Estimated by a model fitted to DFT

According to estimated r2SCAN+rVV10, Gd$_{3}$GaO$_{6}$(110) on top of MgS(100) has an ideal work of separation of 1 J m⁻².
At the estimated r2SCAN+rVV10 level, Fe$_{3}$Si(111) on top of Ir(111) shows an ideal work of separation of 4.8 J m⁻².